# A fitted model's guesses for known or invented materials (not simulated directly)

Crystal; Space group; Theory; Vibrational free energy at 50 K [meV per atom]
LaPb3; Pm-3m; ML-r²SCAN; 9.0
cubic MnCr₂O₄ (manganese chromium oxide); Fd3̄m; ML-r2SCAN+U; 74.1
orthorhombic Cu₂BaTe₃ (copper barium telluride); Immm; ML-r2SCAN+rVV10; 16.9
trigonal Br₂Se₃; P3̄1m; ML-r2SCAN+rVV10; 20.6
cubic PdNi₂GaZn₂La₆; F4̄3m; ML-r²SCAN; 15.4
Cd2(CrO4)(OLi)2; C2/c; ML-r²SCAN; 66.0
triclinic Al₄Ga₈Ni₉O₂₇ (aluminum gallium nickel oxide); P1̄; ML-r²SCAN; 73.7
monoclinic Ba₂Sr₃Zn₅F₂₀ (barium strontium zinc fluoride); C2/m; ML-r²SCAN; 41.6
orthorhombic BaAl₂S₄ (barium aluminum sulfide); Cccm; ML-r²SCAN; 45.2
orthorhombic LiAg₃Pb₅O₁₀ (lithium silver lead oxide); Ibam; ML-r²SCAN; 44.5
monoclinic LaWN₃ (lanthanum tungsten nitride); Pm; ML-r²SCAN; 67.3
tetragonal NbZr₂Ba₂N₂O₅; P4/nmm; ML-r²SCAN; 55.7
orthorhombic YMn₂O₅ (yttrium manganese oxide); Pbam; ML-r2SCAN+U; 73.0
AcMnWO6; Cc; ML-r2SCAN+U; 65.1
C2H8Br3CuFO; P-1; ML-r2SCAN+rVV10; 182.4
Sr4Mn6F19; I23; ML-r²SCAN; 41.6